the interface between AuPt and amorphous SiO2 was studied in ML-DFT-r2SCAN (remark: a learned potential made the glass; this method failed a lab check), where its Φm,eff equals 5.01 eV. Within ML-r2SCAN+rVV10, Immm V3B4(001) on P3221 SiO2(10-11), fit 3 (remark: this method failed a lab check) is found to have a work of separation of 2.78 J/m². Co3PdPt4 in I4/mmm, #139 was studied in ML-DFT-r2SCAN, where its unscreened plasma frequency equals 5.83 eV. Within ML-DFT-r2SCAN, the interface between AuPd and amorphous Al2O3 (remark: a learned potential made the glass) is found to have a work of adhesion Wad for rigid separation of 0.74 J/m². The (211) surface of Fe3Ni24Ge5 in Pm-3m was studied in ML-DFT-r2SCAN, where its specific surface energy equals 2.21 J/m². a CoAl(110)/BaF2(111) (fluorite type) stack was studied in ML-r2SCAN+rVV10 with HSE06 band edges, where its n-SBH equals 3.04 eV. Within ML-r2SCAN+rVV10, a La3TaO7(100) [Cmcm]/CsS(101) [Immm] junction, fit 3 (remark: this method failed a lab check) is found to have a work of separation of 0.88 J/m². The (100) surface of Be4Ge5B6Te in F-43m was studied in ML-DFT-r2SCAN, where its specific surface energy equals 1.45 J/m². amorphous tantalum phosphorus calcium oxide (Ta0.7P0.17Ca0.13O2.305) was studied in ML-r2SCAN with HSE06's shift (remark: a learned potential made the glass; this method failed a lab check), where its predicted optical band gap Eg from the Tauc plot equals 4.79 eV. ordered Na0.75Li2.25CuS2 in Pnnm, #58 was studied in ML-DFT-r2SCAN, where its average linear thermal expansivity at T = 300 K equals 24.9 ppm/°C. Within ML-DFT-r2SCAN, the (010) surface of Sc3BSe6 in Cmc21 (from the bulk band edges) is found to have an ionization potential (IP) of 6.24 eV. CsPbBr3(010) [Pnma] grown on Gd3NbO7(010) [Cmcm] was studied in ML-r2SCAN+rVV10 with HSE06 band edges (remark: 4f levels left out), where its ΔEv (CsPbBr3 relative to Gd3NbO7) equals 1.32 eV.